Neither calculated nor measured, every value below is a machine-learned model's estimate of what the named method would find. Some random noise has been added.

Estimated relaxed separation energy per unit area for a layer of RuAl(110) on a substrate of YF3(001) (β-YF3 type) with 4.6e14 atoms/cm² of H sandwiched between them (remark: not checked against measurements) (ML-r2SCAN): about 0.5 J/m^2.
Property: work of separation (relaxed separated slabs minus the joined interface, per unit area, with the impurity on its preferred side); system: Ta-terminated TaN(0001) (tungsten carbide structure) covered first with N at 2.7 atoms per nm² and then with Cr(110) (remark: not checked against measurements); ML-r2SCAN value: 5.7 J/m^2.
For Pb(111) deposited over F at a dose of 1.2e15 cm^-2 on Ta-terminated Ta2AlC(0001) (211 MAX type) (remark: this method has passed no lab check, and failed one on pairs that react), we find the ML-r²SCAN+rVV10 work of separation after relaxation to be 0.5 J/m^2.
For the N_{i}–N_{Si} center in diamond cubic Si, the binding energy (positive if they attract) (between neutral defects) expected from ML-HSE06 is about 1.7 eV.
Within the ML-HSE06 approximation, the binding energy (positive if they attract) (between neutral defects) for an O–Hf defect pair (O_{Si}–Hf_{i}) in diamond cubic elemental silicon takes the value 2.78 eV.
Next is Ga on Si's site next to La on Ge's site in zinc-blende SiGe (F-43m, an ordered alloy), where ML-HSE06 puts the binding energy (neutral defects, energy cost of separating the pair) at 0.52 eV.
Estimated binding energy (positive if they attract) (between neutral defects) for Ta at a substitutional site adjacent to a B interstitial (Ta_Si–B_i) in Si (ML-HSE06): 2.0 eV.
Entry for TiN(001)/YTaO4(010) (M′-fergusonite type) with O at a coverage of 0.11 ML between film and substrate (remark: not checked against measurements): ML-r2SCAN relaxed separation work = 0.9 J/m^2.
ML-HSE06 predicts the complex binding energy (positive means attraction) for neutral defects for the copper-arsenic pair (Cuᵢ–As_Ti) in anatase (titania) to be 0.3 eV.
